These calculated values have been blurred a little, so none is exact

approximate HSE06 run on wurtzite ZnO, first-neighbour pair formed by substitutional Sn on the Zn site and the Si_Zn substitutional defect (remark: Si_Zn–Sn_Zn(+4) may not be converged) finished: binding energy (positive if they attract) (Si_Zn(+2) + Sn_Zn(+2) → Si_Zn–Sn_Zn(+4)) = -1.84 eV
approximate HSE06 run on rhombohedral LaAlO3, Ca at a La site next to Ca on the La site finished: binding energy of the pair in charge state 0 = -0.08 eV
approximate HSE06 run on wurtzite BeO (P63mc), complex of substitutional B on the Be sublattice and a V_Be vacancy (remark: some electrons of B_Be–v_Be(-5) may be the host's own; B_Be–v_Be(-5) may not be converged) finished: complex binding energy, B_Be(-3) + v_Be(-2) → B_Be–v_Be(-5) = -1.81 eV
approximate HSE06 run on zinc-blende GaP (F-43m), Mg_Ga-O_P complex finished: binding energy (positive if they attract) (Mg_Ga(-1) + O_P(-1) → Mg_Ga–O_P(-2)) = 0.51 eV
approximate HSE06 run on 3C-SiC, single B atom replacing C next to substitutional P on the Si site finished: binding energy (positive if they attract) (B_C(-1) + P_Si(+1) → B_C–P_Si(0)) = 1.39 eV
approximate HSE06 run on monoclinic HfO2, Al atom occupying a Hf site paired with an In_Hf substitution finished: equilibrium binding energy at the conduction band's bottom = -0.12 eV
approximate HSE06 run on β-Si3N4, nearest-neighbor pair of substitutional Si on the N sublattice and B at a Si site (remark: B_Si–Si_N(-2) can rearrange into a lower defect; B_Si–Si_N can rearrange into a lower defect) finished: binding energy (positive if they attract) (Fermi level at the conduction band's bottom) = 0.17 eV
approximate HSE06 run on hexagonal La2O3, F on O's site next to interstitial O (remark: the host may rearrange around F_O–O_i(+1)) finished: energy released by the reaction F_O(+1) + O_i(0) → F_O–O_i(+1) = -0.33 eV
approximate HSE06 run on h-BN, C_B-C_B complex finished: binding energy for E_F pinned at the valence band's top = -1.68 eV
approximate HSE06 run on Hf0.5Zr0.5O2 in hafnia's polar orthorhombic form, with Hf and Zr in alternate (001) planes, W at a Hf site paired with an O_i interstitial finished: binding energy of the pair in charge state 0 = 0.93 eV
approximate HSE06 run on alpha-Al2O3 (R-3c), Si_Al-H_i pair (remark: Si_Al–H_i(-2) has rearranged away from the named sites) finished: energy gain upon Si_Al(-1) + H_i(-1) → Si_Al–H_i(-2) = 1.31 eV
approximate HSE06 run on wurtzite GaN (P63mc), C_Ga-S_N complex (remark: the host may rearrange around C_Ga–S_N(0)) finished: complex binding energy, C_Ga(+1) + S_N(+1) + 2 e⁻ → C_Ga–S_N(0) = 1.46 eV
approximate HSE06 run on bixbyite In2O3, interstitial H atom immediately neighbouring a single H interstitial finished: pair binding energy for a Fermi level at the host's own trapped hole's level = -0.09 eV
approximate HSE06 run on zinc-blende GaAs (F-43m), complex of substitutional Ga on the As site and the Ga-on-As substitution at nearest-neighbour separation finished: complex binding energy with E_F at the conduction band's bottom = -0.27 eV
approximate HSE06 run on bulk 2H-MoS2, one N atom in place of a host S atom immediately neighbouring one O atom in place of a host S atom finished: binding energy (positive if they attract) (Fermi level at mid-gap) = -0.07 eV
approximate HSE06 run on β-Ga2O3, Ca on the Ga site next to a Zn atom occupying a Ga site finished: energy gain upon Ca_Ga(0) + Zn_Ga(0) → Ca_Ga–Zn_Ga(0) = 0.35 eV
approximate HSE06 run on SiGe, ordered as zinc blende (the real alloy is random), vacant Si site paired with P at a site normally held by Si at nearest-neighbour distance (remark: P_Si–v_Si(-2) can rearrange into a lower defect; P_Si–v_Si can rearrange into a lower defect; P_Si(+1) can rearrange into a lower defect) finished: binding energy of the -2 complex = 1.01 eV
approximate HSE06 run on wurtzite AlN (P63mc), Be substituting for Al with S substituting for N as its nearest neighbour finished: binding energy evaluated at mid-gap = 1.27 eV
approximate HSE06 run on silicon, Sn on Si's site next to interstitial Na finished: binding energy for Sn_Si(0) + Na_i(+1) → Sn_Si–Na_i(+1) = 0.42 eV
approximate HSE06 run on tetragonal SrTiO3, V_Sr defect and one F atom in place of a host O atom side by side (remark: sensitive to the host's soft mode; the perfect host can distort, which the reference lacks) finished: association energy for F_O(+1) + v_Sr(-2) → F_O–v_Sr(-1) = -0.34 eV
approximate HSE06 run on baddeleyite (ZrO2), Si on Zr's site next to Ta on Zr's site finished: binding energy associated with Si_Zr(0) + Ta_Zr(+1) → Si_Zr–Ta_Zr(+1) = 0.81 eV
approximate HSE06 run on InGaZnO4 (P2/m), nearest-neighbour configuration of the W_In substitutional defect and an extra F atom between lattice sites, an ordered alloy (remark: W_In(+3) may not be converged; F_i can rearrange into a lower defect) finished: binding energy for W_In(+3) + F_i(-1) → W_In–F_i(+2) = 1.35 eV
approximate HSE06 run on rutile TiO2, nearest-neighbor pair of a Mg_Ti substitution and substitutional aluminum on the titanium sublattice (remark: sensitive to the host's soft mode; the host may rearrange around Al_Ti–Mg_Ti(+1)) finished: energy released by the reaction Al_Ti(+1) + Mg_Ti(0) → Al_Ti–Mg_Ti(+1) = 0.57 eV
approximate HSE06 run on rutile SnO2, F_O-N_O pair finished: binding energy of the neutral pair = 0.61 eV
approximate HSE06 run on zinc-blende BAs, complex of Si in place of one B atom and a vacant B site finished: defect-pair binding energy for Si_B(+1) + v_B(-2) → Si_B–v_B(-1) = 1.26 eV
approximate HSE06 run on fluorite CaF2, nearest-neighbor pair of substitutional O on the F sublattice and O substituting for F finished: binding energy with pair and constituents neutral = 1.61 eV
approximate HSE06 run on zircon, ZrSiO4, V_Zr vacancy paired with a H atom at an interstitial site (remark: v_Zr(-4) may not be converged) finished: complex binding energy, v_Zr(-4) + H_i(+1) → v_Zr–H_i(-3) = 2.78 eV
approximate HSE06 run on bixbyite Y2O3, Si_Y-Si_Y pair finished: binding energy of the complex formed via Si_Y(+1) + Si_Y(+2) → Si_Y–Si_Y(+3) = 0.39 eV
approximate HSE06 run on HfSiO4 (I41/amd), complex of substitutional Ti on the Hf site and Al occupying one Si site at nearest-neighbour separation finished: fixed-charge binding energy for Al_Si(-1) + Ti_Hf(-2) → Al_Si–Ti_Hf(-3) = -0.85 eV